Estimates, from a fitted model

# ML-estimated Debye θ [K]; ML-estimated formation enthalpy [eV/atom]; ML-estimated melting point [K]; ML-estimated room-temperature thermal conductivity [W/(m K)]
I4/mcm Yb5Cu3, 150, -0.20, 798, 12.6
Ba0.92Ni4Sb2.5Sn9.5, 250, -0.32, 1040, 16.8
AlHfPr2, 190, -0.27, 1309, 7.6
Ga2PdCe, 240, -0.81, 1420, 11.9
SnCd3N, 180, 0.15, 702, 8.1
BiYTeSO, 200, -1.69, 1381, 1.16
KAl0.99Ga0.01Ge, 260, -0.30, 1055, 3.41
Ni6Ba3Mg2CaP8, 350, -0.89, 1450, 17.7
NbYSr3SiO9, 460, -3.40, 2122, 1.48
RhGaLa, 210, -0.82, 1434, 9.6
Ge3RuTm, 290, -0.59, 1409, 10.2
RuZr6Sb2, 300, -0.71, 2149, 11.4
WTa3, 280, -0.05, 3114, 54
Sn13Ni4La3, 240, -0.49, 1178, 18.6
BeAs2, 420, -0.25, 1299, 22.0
Na2Al2C6H4O14, 440, -1.68, 742, 2.28
PbFe, 210, 0.16, 1152, 7.8
SrAl0.96Ga0.04Ge, 250, -0.55, 1347, 11.9
Nb0.8CoSb0.9Li0.1, 360, -0.37, 1630, 6.0
Pd3Nb2P, 290, -0.63, 1628, 6.4
AsN, 350, 0.16, 882, 19.2
WTiLaI (No. 229), 190, -0.50, 1584, 2.16
InCo4Ho (No. 191), 310, -0.25, 1566, 12.7
MnNi2Si, 350, -0.44, 1470, 27.5
Na2Si2As3, 250, -0.40, 970, 2.57
FeRuMnAl5NiCo, 490, -0.49, 1477, 15.5
Au8Cr0.96Pd4.04, 200, -0.10, 1307, 39.8
Fe0.5Co0.5Bi2Te4, 150, -0.18, 863, 0.92
Sm3B6Co8, 530, -0.45, 1777, 21.6
CuK2As, 200, -0.41, 950, 1.55
LuGe2Pd2, 250, -0.77, 1565, 22.1
TiB2Ir2, 330, -0.68, 2036, 11.0